Machine-learning estimates, not calculations

With estimated r2SCAN+rVV10, we obtain for Ge4As2Te7(0001) with a K(111) overlayer (remark: this method failed a lab check: work of separation) a work of separation of 0.84 J/m².

With estimated r2SCAN+rVV10, we obtain for P63/mmc Ti(10-11) on P-3m1 SrMg2Sb2(10-11) (remark: this method failed a lab check: work of separation) a work of separation of 1.59 J/m².

Calculations on KH(110) with a FePt(001) overlayer with estimated r2SCAN+rVV10 (remark: this method failed a lab check: work of separation) yield a work of separation of 1.2 J/m².

With estimated r2SCAN+rVV10, we obtain for Ba2Nb5O9(001) with an Y5Ge3(10-10) overlayer a work of separation of 2.16 J/m².